ML estimates for possibly hypothetical materials:

* Si0.0625Ge0.9375/Si0.84375Ge0.15625 heterojunction (substrate: Si0.75Ge0.25(001)): ML-HSE06 with spin–orbit coupling (remark: this method failed a lab check) valence band lineup (Si0.0625Ge0.9375 measured from Si0.84375Ge0.15625) 0.78 eV
* In0.25Al0.75N/Al0.5Ga0.5N on ZnO(0001): ML-HSE06 with spin–orbit coupling (remark: this method failed a lab check) valence band lineup (In0.25Al0.75N measured from Al0.5Ga0.5N) 0.00 eV
* In0.25Ga0.75As0.1875Sb0.8125/InAs on In0.875Al0.125As(001): ML-HSE06 with spin–orbit coupling (remark: this method failed a lab check) valence band lineup (In0.25Ga0.75As0.1875Sb0.8125 measured from InAs) 0.59 eV
* GaN/In0.1875Al0.0625Ga0.75N on AlN(0001): ML-HSE06 with spin–orbit coupling (remark: this method failed a lab check) valence band lineup (GaN measured from In0.1875Al0.0625Ga0.75N) -0.25 eV
* In0.75Ga0.25As0.5625P0.4375/AlAs0.5625Sb0.4375 on InP(110): ML-HSE06 with spin–orbit coupling (remark: this method failed a lab check) valence band lineup (In0.75Ga0.25As0.5625P0.4375 measured from AlAs0.5625Sb0.4375) -0.09 eV
* In0.1875Ga0.8125As/GaAs0.5625Sb0.4375 heterojunction (substrate: InP(001)): ML-HSE06 with spin–orbit coupling (remark: this method failed a lab check) valence band lineup (In0.1875Ga0.8125As measured from GaAs0.5625Sb0.4375) -0.24 eV
* ZnTe/Zn0.0625Hg0.5625Mg0.375S0.375Te0.625 heterojunction (substrate: GaSb(001)): ML-HSE06 with spin–orbit coupling (remark: this method failed a lab check) valence band lineup (ZnTe measured from Zn0.0625Hg0.5625Mg0.375S0.375Te0.625) 0.19 eV
* Al0.375Ga0.625As0.6875P0.3125/Al0.5Ga0.5As heterojunction (substrate: Ge(110)): ML-HSE06 with spin–orbit coupling (remark: this method failed a lab check) valence band lineup (Al0.375Ga0.625As0.6875P0.3125 measured from Al0.5Ga0.5As) -0.02 eV
* InAs0.5625P0.4375/AlP heterojunction (substrate: InAs(001)): ML-HSE06 with spin–orbit coupling (remark: this method failed a lab check) valence band lineup (InAs0.5625P0.4375 measured from AlP) 0.23 eV
* In0.625Ga0.375Sb/In0.3125Al0.6875As0.25Sb0.75 on In0.875Al0.125As(001): ML-HSE06 with spin–orbit coupling (remark: this method failed a lab check) valence band lineup (In0.625Ga0.375Sb measured from In0.3125Al0.6875As0.25Sb0.75) 0.58 eV
* In0.1875Ga0.8125As/Si0.5Ge0.375Sn0.125 heterojunction (substrate: Ge(110)): ML-HSE06 with spin–orbit coupling (remark: this method failed a lab check) valence band lineup (In0.1875Ga0.8125As measured from Si0.5Ge0.375Sn0.125) -0.26 eV
* AlAs0.75Sb0.25/In0.1875Al0.8125As0.625Sb0.375 heterojunction (substrate: Ge(110)): ML-HSE06 with spin–orbit coupling (remark: this method failed a lab check) valence band lineup (AlAs0.75Sb0.25 measured from In0.1875Al0.8125As0.625Sb0.375) -0.35 eV
* Ga0.6875Al0.3125Sb/Hg0.25Zn0.75S0.625Se0.375 heterojunction (substrate: GaAs(001)): ML-HSE06 with spin–orbit coupling (remark: this method failed a lab check) valence band lineup (Ga0.6875Al0.3125Sb measured from Hg0.25Zn0.75S0.625Se0.375) 1.89 eV
* In0.8125Ga0.1875As0.375P0.625/Zn0.5Mg0.5Se on GaAs(110): ML-HSE06 with spin–orbit coupling (remark: this method failed a lab check) valence band lineup (In0.8125Ga0.1875As0.375P0.625 measured from Zn0.5Mg0.5Se) 1.27 eV
* In0.8125Ga0.1875As/In0.3125Al0.6875As heterojunction (substrate: InAs(001)): ML-HSE06 with spin–orbit coupling (remark: this method failed a lab check) valence band lineup (In0.8125Ga0.1875As measured from In0.3125Al0.6875As) 0.15 eV
* In0.375Ga0.625As/ZnSe heterojunction (substrate: GaAs(001)): ML-HSE06 with spin–orbit coupling (remark: this method failed a lab check) valence band lineup (In0.375Ga0.625As measured from ZnSe) 1.05 eV